Machine-learning estimates, not calculations

hafnon, HfSiO4, Ga_Hf substitutional defect next to one P atom in place of a host Si atom; ML-predicted HSE06 (remark: shallow levels aren't counted); transition level above valence band (+1/0) 0.34 eV
diamond cubic Si [Fd-3m], interstitial F next to interstitial vanadium (V, which isn't a vacancy); ML-HSE06 (remark: shallow levels aren't counted); (+1/+2) double donor level above the valence band 0.05 eV
Hf0.5Zr0.5O2 in hafnia's polar orthorhombic form, with Hf and Zr in alternate (001) planes, first-neighbour pair formed by a vacant O site and the Na interstitial; ML-predicted HSE06 (remark: shallow levels aren't counted); -1/-2 level, VBM-referenced 5.49 eV
zinc-blende SiGe [F-43m], Sc on Si's site next to Sr on Ge's site, an ordered alloy; ML-estimated HSE06 (remark: shallow levels aren't counted); (-1/-2) level measured from the valence band maximum 1.04 eV
bulk 2H-WSe2, Zr-on-W substitution next to Hf occupying one W site; estimated HSE06 (remark: shallow levels aren't counted); 0/-1 charge-state transition energy above the VBM 0.19 eV
α-quartz SiO2, nearest-neighbor pair of a Cu_i interstitial and a vacant Si site; surrogate HSE06 (remark: shallow levels aren't counted); ε(+1/0) − E_V 2.57 eV
3C-SiC [F-43m], first-neighbour pair formed by a single Cl atom replacing C and one Zn atom in place of a host Si atom; ML-estimated HSE06 (remark: shallow levels aren't counted); ε(+1/0) referenced to the valence band edge 1.98 eV
bulk hexagonal BN, Be_B-Mo_B pair; ML-estimated HSE06 (remark: shallow levels aren't counted); -1/-2 ionization level above the VBM 5.49 eV
diamond-cubic Ge [Fd-3m], N_Ge-C_i pair; ML-HSE06 (remark: shallow levels aren't counted); position of the +1/0 level above the VBM 0.13 eV
monoclinic HfO2, Si_O-O_i complex; estimated HSE06 (remark: shallow levels aren't counted); transition level for +6/+4 relative to the VBM 0.8 eV
wurtzite GaN, missing Ga atom beside Hf in place of one Ga atom; estimated HSE06 (remark: shallow levels aren't counted); (-1/-2) level measured from the valence band maximum 1.83 eV
wurtzite AlN, nearest-neighbor pair of substitutional Ta on the Al sublattice and Si substituting for Al; ML-HSE06 (remark: shallow levels aren't counted); ε(+1/0) referenced to the valence band edge 4.77 eV